ML estimates for possibly hypothetical materials.

EuTa2Be13Ir14 in I4/mmm, Be migration by the vacancy mechanism, path: the easiest by ML-r2SCAN on a learned potential's paths -> migration energy ΔEm 2.09 eV
tetragonal Bi₂Y₂Ca in P4/mbm, no. 127 by ML-r2SCAN+rVV10 -> shear modulus 36.7 GPa
body-centered cubic gold, dilute solid solution of zirconium by ML-r²SCAN -> enthalpy of dissolution of the solute from its elemental form -1.70 eV
Nb6AsSeS6 in P-6 by ML-r²SCAN (remark: without LO-TO splitting) -> highest-frequency Γ mode without LO–TO splitting 388 cm⁻¹
cubic rhodium (Rh) in Fm3̄m, no. 225, dilute solid solution of ruthenium by ML-r²SCAN -> enthalpy of dissolution of the solute from its elemental form 0.11 eV
orthorhombic Hg₂K₂TeS₂ in Amm2, no. 38 by ML-r2SCAN+rVV10 -> estimated band gap 1.33 eV
hexagonal Mg₅P₁₂HRu₂₂ in P6̄2m, no. 189 by ML-r²SCAN -> Drude plasma energy ħΩ_p 2.35 eV
cubic NbCu₃Te₄ in P4̄3m, no. 215, at 300 K by ML-r2SCAN+rVV10 -> kL (no isotope scattering) 5.6 W/(m K)